These calculated values have been blurred a little, so none is exact.

With exchange and correlation described by approximate hybrid DFT (HSE06), the transition level ε(1-/2-) measured down from the CBM for the complex formed by a Nb dopant on a Zr site and a Si dopant on a Zr site (NbZr–SiZr) in m-zirconia (remark: some electrons of Nb_Zr–Si_Zr(-2) may be the host's own) is about 0.2 eV.
Next is vacancy-mediated Ga diffusion on the Ru sublattice in ruthenium (Ru), where approximate DFT (r2SCAN) puts the activation energy for diffusion (E$_a$) at about 4.66 eV.
Evaluating the E$_{bind}$ of the vacancy-impurity complex (attractive if > 0) for vacancy-mediated Cu diffusion on the Pt sublattice in platinum (Pt) with approximate DFT (r2SCAN) gives about -0.03 eV.
Applied to S on O's site next to Sn on Si's site in alpha-quartz SiO2 (P3221), approximate hybrid DFT (HSE06) gives the metastable transition level ε(2+/1+) measured from the VBM as about 0.91 eV.
Density functional theory with approximate DFT (r2SCAN) puts the metastable transition level ε(5+/4+) measured from the VBM for the complex formed by a C dopant on an O site and a Ga dopant on an Al site (CO–GaAl) in α-alumina (R$\bar{3}$c, #167) (remark: C_O–Ga_Al(+4) may not be converged) at -0.86 eV.
The approximate r2SCAN+rVV10 functional places the ideal work of separation (W$_{sep}$) for the BaZnF$_4$(010)/rhombohedral CuAlO$_2$(01$\bar{1}$2) interface at 0.95 J/m^2.
Our approximate DFT (r2SCAN) estimate of the grain-boundary segregation free energy ΔG$_{seg}$ for barium in molybdenum at 650 K is -2.6 eV.
The approximate hybrid DFT (HSE06) result for the pairing energy (> 0 is attractive) for neutral defects of the complex formed by a C dopant on an O site and a Ga dopant on a Si site (CO–GaSi) in alpha-quartz silica (P3$_2$21, #154) (remark: C_O–Ga_Si can rearrange into a lower defect) is 2.8 eV.
Method: approximate r2SCAN+rVV10 with HSE06 band edges; property: band offset CBM(GeS) − CBM(HfS$_2$); structure: monolayer GeS stacked on monolayer HfS$_2$; value: 1.77 eV.
For MgSe/Cd$_{0.6875}$Mg$_{0.3125}$S, pseudomorphic on InP(001), the approximate HSE06+SOC band offset CBM(Cd$_{0.6875}$Mg$_{0.3125}$S) − CBM(MgSe) is -0.67 eV.
